At the ML-DFT-r2SCAN level, Ba2LaGaO5 in P2_1/c shows a hole mass of 5.3 m_e.

At the ML-r2SCAN+rVV10 level, Cs2PbCl3F in Immm shows a hole mass of 0.38 m_e.

At the ML-r2SCAN+rVV10 level, C9H7MgO4 in P-1 shows a hole mass of 9.9 m_e.

According to ML-r2SCAN+rVV10, C12H18Cl4N2TeSr in P-1 has a hole mass of 8.1 m_e.

According to ML-DFT-r2SCAN, SrCr2O7 in P21 has a hole mass of 22.3 m_e.

According to ML-r2SCAN+rVV10, Na2MgSiS4 in Pc has a hole mass of 2.59 m_e.

At the ML-r2SCAN+rVV10 level, Ba3AgNbS6 in R-3c shows a hole mass of 1.58 m_e.

According to ML-r2SCAN+rVV10, SrHBr3 in Pna2_1 has a hole mass of 4.0 m_e.